compound; space group; theory; solar-weighted absorptance of an optically thick sample [%]
MgZn₂; No. 227; ML-r²SCAN; 22.0
CuV2S6; C2/m; ML-r2SCAN+rVV10; 59.3
Tb₇Al; No. 225; ML-r²SCAN; 35.2
Sn4Te2S3; Cmce; ML-r2SCAN+rVV10; 53.4
Th₃Ir₂Ga₂; No. 71; ML-r²SCAN; 42.3
AcZnGe; No. 109; ML-r²SCAN; 53.7
La₅Y₂Mg₂Sc₅Al₆Zn₆; No. 119; ML-r²SCAN; 40.8
Th; Fm-3m; ML-r²SCAN; 21.8
Ti₂TaZn₆; No. 191; ML-r²SCAN; 46.8
ErPt₃P₂; No. 99; ML-r²SCAN; 47.3
YHg₃; No. 194; ML-r²SCAN; 28.5
CaIr₂Zn₂B; No. 123; ML-r²SCAN; 53.3
NaCr3BIrN4; C2; ML-r²SCAN; 56.9
Cu₆Bi₉Pd₂Pt; No. 14; ML-r2SCAN+rVV10; 28.7
Hf₄Ti₅SiSn₂B₁₂; No. 187; ML-r²SCAN; 45.2
Ag2InAl; P4/mmm; ML-r²SCAN; 19.3
Pu₄MnC₅N; No. 1; ML-r²SCAN; 52.8
La₂Ti₃Si₅; No. 42; ML-r²SCAN; 47.5
Ta₈Si₂GeS; No. 123; ML-r²SCAN; 41.5
Au2Ge2Bi; I4/mmm; ML-r²SCAN; 25.7
HfTiMnZn; No. 216; ML-r²SCAN; 45.5
Mg₅Au₄Al; No. 123; ML-r²SCAN; 13.5
CaBi₄; No. 15; ML-r2SCAN+rVV10; 35.7
Mg₂Pt₃In₂; No. 166; ML-r²SCAN; 36.7